Properties predicted by machine learning (not simulated directly)

[ML-r2SCAN] Ga₃Rh₂Ti₃(112̄1) surface (space group P6̄2m, #189): specific surface energy = 1.81 J/m2
[ML-r2SCAN+U] FeLaRaO₄ (space group Pnma, #62): average electron effective mass = 13.7 m₀
[ML-r2SCAN] Co₅La₃O₁₂ (space group Ia3̄d, #230), at 300 K: lattice thermal conductivity κ_pure of isotopically pure material = 9.4 W/(m·K)
[ML-r2SCAN+rVV10] Al4AsP3 (space group P-43m), neutral As vacancy, As-rich: defect formation energy = 4.68 eV